Rough figures, taken from calculations and perturbed at random.

With approximate hybrid DFT (HSE06), the complex binding energy (isolated defects minus complex) for neutral pair from neutral constituents for Ta on Zr's site next to a vacancy of Zr in monoclinic ZrO2 (P21/c) (remark: the host may rearrange around Ta_Zr–v_Zr(0); the host may rearrange around v_Zr(0); v_Zr can rearrange into a lower defect) is 3.30 eV.
We report the approximate DFT (r2SCAN) migration barrier along [0 0 1] for Br_{i} migration in α-quartz GeO2 (P3_121, q=-1) as 0.66 eV.
For reference, the approximate r2SCAN with HSE06 band edges n-type barrier height for Pt3Ga deposited on AlN(0001) (remark: this method failed its lab check) is about 3.65 eV.
We consider Cu_i at the In0.25Ga0.75N/GaN(0001) heterointerface (2.85×10¹⁴ per cm²), for which the approximate DFT (r2SCAN) solute energy within In0.25Ga0.75N referenced to that within GaN is about -0.59 eV.
Result for Al on C's site next to interstitial H in C (Fd-3m), approximate DFT (r2SCAN) level, (1-/2-) CTL above the VBM: about 3.95 eV.
The short answer is that the approximate DFT (r2SCAN) (1+/0) CTL above the VBM for the N_{O}–P_{Si} center in zircon (ZrSiO4) is about 0.85 eV.
According to approximate PBE0, the complex binding energy (isolated defects minus complex) for C_{N}^1- + Hf_{Si}^1- → (C_{N}-Hf_{Si})^2- for the C_{N}–Hf_{Si} center in β-Si3N4 (remark: some electrons of C_N–Hf_Si(-2) may be the host's own) equals -1.45 eV.
This section concerns Li on Mg's site next to Sc on Mg's site in MgO (Fm-3m), whose (1+/0) CTL below the CBM in approximate hybrid DFT (HSE06) is 6.52 eV.
Entry for La on Hf's site next to Ti on Hf's site in HfSiO4 (I41/amd): approximate PBE0 (1+/0) CTL above the VBM = 0.90 eV.
In approximate r2SCAN+rVV10 with HSE06 band edges, the electron barrier from MoTe2 into Mg(OH)2 associated with Mg(OH)2 on MoTe2 is about 2.9 eV.
Approximate hybrid DFT (HSE06) predicts the ΔEm for 3D migration for O_{i} migration in fluorite-type CaF2 (Fm-3m, q=-2) (remark: In r2SCAN a form with the displaced host atom further from the guest, or the host further rearranged, lies up to 0.1 eV below the lowest compact form) to be about 2.0 eV.
The table lists the approximate DFT (r2SCAN) lowest energy found at a separation of 5.06 Å relative to the nearest-neighbor pair (charge state -1) for the Ta_{W}–V_{S} center in 2H-WS2 as about -0.03 eV.
This section concerns ZrCu5 deposited on 6H-SiC(000-1) (remark: this method failed its lab check), whose p-type barrier height in approximate r2SCAN with HSE06 band edges is 0.87 eV.
The short answer is that the approximate DFT (r2SCAN) lowest energy found at a separation of 4.01 Å relative to the nearest-neighbor pair (charge state 0) for the C_{Ge}–Sn_{Ge} center in diamond-cubic Ge (Fd-3m) is 0.37 eV.
